Estimates for ideal, clean interfaces

ZrMo2(110) (Fd-3m) grown on TiRu(111) (Pm-3m) was studied in surrogate r2SCAN+rVV10, where its interface separation energy equals 5.23 J m⁻².